Predictions of a model fitted to DFT for materials that may not exist (not simulated directly)

[ML-r2SCAN] Sr-Cu-In-Ga compound Sr2Cu3InGa4 in P-4m2: spectral width of the hyperbolic regime = 0.000 eV